| formula | symmetry | case | method | remark | result |
|---|---|---|---|---|---|
| amorphous Sr65As30Ta5 oxynitride with 40% N | - | - | ML-r2SCAN | a learned potential made the glass | formation energy per atom -2.1 eV atom⁻¹ |
| film of CuAu (101) on LaAlO3 (10−14) | - | - | ML-r2SCAN+rVV10 with HSE06 band edges | - | electron Schottky barrier 1.8 eV |
| Y2SbTe2H3O5 | P-1 | (10-1) surface | ML-r2SCAN+rVV10 | - | ionization energy 4.6 eV |
| orthorhombic La4NiAs3 | No. 25 | - | ML-HSE06 | - | predicted bandgap energy 0.0 eV |
| bilayer IrPBr | - | - | ML-r2SCAN+rVV10 | this method failed a lab check | work of separation W_sep 0.31 J m-2 |
| I-4 ZnIn2Se4(100) on R-3m Sb2Te3(0001) | - | - | ML-r2SCAN+rVV10 with HSE06 band edges | - | valence band offset (ZnIn2Se4 relative to Sb2Te3) -1.8 eV |
| orthorhombic Li10Lu10O19 | No. 44 | point defect O_i, in the growth that favours it most | ML-r2SCAN with HSE06 band edges | further charges may be stable | midgap formation energy 0.2 eV |
| B8 beryllium selenide | - | (10-11) surface | ML-r2SCAN | - | γ_surf 0.1 J m-2 |
| NaNdHgSe3 | Cmcm | at 300 K | ML-r2SCAN+rVV10 | - | phonon thermal conductivity of the isotopically pure crystal 0.7 W/(m K) |
| orthorhombic Ca5Mg10Zr3N12 | No. 26 | (110) surface | ML-r2SCAN | - | γ_surf 1.0 J m-2 |
| amorphous SiO2–P2O5–Al2O3 (71.8 mol% SiO2, 17.3 mol% P2O5, 10.9 mol% Al2O3) | - | - | ML-r2SCAN+rVV10 | a learned potential made the glass | E 64 GPa |
| In0.3125Al0.5Ga0.1875As/InP heterojunction, strained to AlAs0.4375P0.5625 (110) | - | - | ML-HSE06+SOC | this method failed a lab check | conduction band offset (InP relative to In0.3125Al0.5Ga0.1875As) -0.3 eV |
| C12H11ClO4Se | P-1 | - | ML-r2SCAN+rVV10 | - | electron effective mass 5 m_e |
| orthorhombic Ag2MgTe2 | No. 36 | - | ML-r2SCAN+rVV10 | - | total (electronic + ionic) dielectric constant 13 |
| Sb2Te3 monolayer/TiN (110) interface | - | - | ML-r2SCAN+rVV10 with HSE06 band edges | this method failed a lab check | electron Schottky barrier -0.4 eV |
| TbPrScNi4P4 | P63/mmc | - | ML-r2SCAN | - | modulus of rigidity 77 GPa |
| orthorhombic Ba3Pd2P2 | No. 71 | (011) surface | ML-r2SCAN | - | γ_surf 0.6 J m-2 |
| triclinic Fr30In2Sn3Bi40 | No. 1 | - | ML-HSE06 | - | predicted bandgap energy 0.8 eV |
| monoclinic Cs3CeY2Te6 | No. 12 | temperature: 300 | ML-r2SCAN | - | Tr(κL)/3 of the isotopically pure material at 300 K (BTE, r2SCAN functional) 1.7 W/(m K) |
| hexagonal PtIn2Te5 | No. 186 | (20-23) surface | an ML model of the study of adsorption in HSE06+D4 (starting from r2SCAN's structures) | - | O* adsorption energy ΔE_ads (hybrid DFT, HSE06+D4) 1.3 eV |
| tetragonal CaMgSn2Se4 | No. 99 | - | ML-r2SCAN+rVV10 | - | modulus of rigidity 30 GPa |
| Y5Si3 contact to AlGaSb2 (110) | - | - | ML-r2SCAN with HSE06 band edges | this method failed a lab check | electron Schottky barrier 0.3 eV |
| cubic SrPt3Se4 | No. 223 | - | ML-r2SCAN+rVV10 | - | predicted bandgap energy 0.0 eV |
| amorphous Zr64Ge25P11 oxide | - | - | ML-r2SCAN+rVV10 | a learned potential made the glass | density ρ 4.8 g cm⁻³ |
| bilayer PbBi2Te4 | - | - | ML-r2SCAN+rVV10 | this method failed a lab check | work of separation W_sep 0.31 J m-2 |
| film of CuZn (110) on Mo-terminated Mo2B (001) | - | - | ML-r2SCAN+rVV10 | this method failed a lab check | W_sep 3.9 J m-2 |
| tetragonal Y2Zr2O5Se2 | No. 139 | - | ML-r2SCAN | - | hole mass 0.7 m_e |
| YRh contact to diamond (110) | - | - | ML-r2SCAN with HSE06 band edges | this method failed a lab check | electron Schottky barrier 4.2 eV |
| orthorhombic Li2ZnPbO4 | No. 31 | - | ML-r2SCAN+rVV10, averaged at 300 K | - | average hole effective mass 2.8 m_e |
| rhombohedral CsRb2LaY2Te6 | No. 166 | - | ML-r2SCAN+rVV10 | - | hole mass 0.6 m_e |
| Ag(001) on NiSi(111) (MnP structure) | - | - | ML-r2SCAN+rVV10 | this method failed a lab check | W_sep 2.2 J m-2 |
| amorphous As51La33Y16 oxynitride with 6% N | - | - | ML-r2SCAN | a learned potential made the glass | formation energy per atom -2.7 eV atom⁻¹ |